Estimates from a network trained on simulations for real and hypothetical materials.

ML-r²SCAN gives the (102) surface plane of orthorhombic barium strontium oxide BaSr2O3 (Fddd) a surface energy of 0.58 J/m2.
ML-HSE06+SOC predicts that In0.3125Ga0.6875As0.4375P0.5625/ZnSe on AlAs0.6875Sb0.3125(110) (remark: this method failed a lab check) has a hole barrier from the first layer into the second of 0.73 eV.
ML-r²SCAN predicts that monoclinic LiMgBeAlSe4 (Pc) has an electronic permittivity by r2SCAN of 4.76.
ML-HSE06 predicts that CaGaPTe (R3m) has a formation energy of -0.88 eV/atom.